Estimates, from a fitted model

For each compound: ML-estimated a lattice parameter [ångströms]; ML-estimated Young modulus [GPa]; ML-estimated bulk modulus [GPa]; ML-estimated atomic volume [Å³]; ML-estimated enthalpy of formation [eV/at.]
Pa-3 KPCl6 is 9.2, 14, 11, 26.9, -1.12
F-43m La4SnMg is 9.1, 51, 40, 33.3, -0.42
LaBiSeSO0.29F0.71 (No. 129) is 4.06, 74, 64, 23.5, -1.99
Ge0.543Sn0.405Mn0.052Te0.7S0.3 (No. 225) is 6.5, 42, 35, 27.0, -0.29
Zr4Pt2As (No. 227) is 12.0, 160, 160, 19.04, -1.08
NdAuPd (No. 189) is 6.4, 80, 100, 20.9, -0.82
P63/mcm Zr5Al3 is 8.0, 150, 100, 20.6, -0.47
NaBaF6 (No. 148) is 6.9, 32, 28, 14.96, -2.21